{"formula": "Cu6RhCa4O6", "sg": "Im-3m, No. 229", "xc": "ML-PBEsol", "incompressibility [GPa]": 128}
{"formula": "Ag7Al7Ti2Te15S6", "sg": "R3m, No. 160", "xc": "ML-r2SCAN+rVV10", "incompressibility [GPa]": 42}
{"formula": "ZnAg2GeSeS3", "sg": "Pc, No. 7", "xc": "ML-r2SCAN+rVV10", "incompressibility [GPa]": 63}
{"formula": "SnAu3Sb2", "sg": "I4/mmm, No. 139", "xc": "ML-r2SCAN", "incompressibility [GPa]": 86}
{"formula": "SnIn2K5P4Se", "sg": "P-1, No. 2", "xc": "ML-r2SCAN+rVV10", "incompressibility [GPa]": 26}
{"formula": "Nb2CuO6", "sg": "Immm, No. 71", "xc": "ML-r2SCAN", "incompressibility [GPa]": 211}
{"formula": "AlZn3Pd3", "sg": "R-3m, No. 166", "xc": "ML-r2SCAN", "incompressibility [GPa]": 138}
{"formula": "Zr3MgLa2Ca2O12", "sg": "P-1, No. 2", "xc": "ML-r2SCAN", "incompressibility [GPa]": 154}
{"formula": "PdNi2V2", "sg": "Immm, No. 71", "xc": "ML-r2SCAN", "incompressibility [GPa]": 195}
{"formula": "Al3LiSr3Na2Sb7", "sg": "P1, No. 1", "xc": "ML-r2SCAN+rVV10", "incompressibility [GPa]": 36}
{"formula": "Ta3NiIr2Ga2Al", "sg": "Amm2", "xc": "ML-r2SCAN", "incompressibility [GPa]": 224}
{"formula": "Al3CuN3H4Br", "sg": "P-1, No. 2", "xc": "ML-r2SCAN+D4", "incompressibility [GPa]": 30}
{"formula": "Sn3Te2S", "sg": "P-3m1, No. 164", "xc": "ML-r2SCAN+rVV10", "incompressibility [GPa]": 51}
{"formula": "Ru6VW", "sg": "P-6m2, No. 187", "xc": "ML-r2SCAN", "incompressibility [GPa]": 319}
{"formula": "TeSe2O6", "sg": "R3, No. 146", "xc": "ML-r2SCAN", "incompressibility [GPa]": 28}
{"formula": "PtPd8Sn2InLa4", "sg": "P-3m1, No. 164", "xc": "ML-r2SCAN", "incompressibility [GPa]": 97}
{"formula": "Ga3Sr5", "sg": "Cmmm, No. 65", "xc": "ML-r2SCAN", "incompressibility [GPa]": 23}
{"formula": "CuAl2Hf2", "sg": "P2_1/m, No. 11", "xc": "ML-r2SCAN", "incompressibility [GPa]": 127}
{"formula": "Mo9Cr2VC12", "sg": "P3, No. 143", "xc": "ML-r2SCAN", "incompressibility [GPa]": 333}
{"formula": "Bi8SbS8", "sg": "Fm-3m, No. 225", "xc": "ML-r2SCAN+rVV10", "incompressibility [GPa]": 50}
{"formula": "Tl12Ti2Ge2TeSeO12", "sg": "C2/m, No. 12", "xc": "ML-r2SCAN+U", "incompressibility [GPa]": 20}
{"formula": "GaFeIrP2", "sg": "I-4m2", "xc": "ML-r2SCAN", "incompressibility [GPa]": 160}
{"formula": "CaCuCoAs2", "sg": "I-4m2", "xc": "ML-r2SCAN", "incompressibility [GPa]": 78}
{"formula": "Tl15Ca3Ba2", "sg": "Pm-3m, No. 221", "xc": "ML-r2SCAN", "incompressibility [GPa]": 34}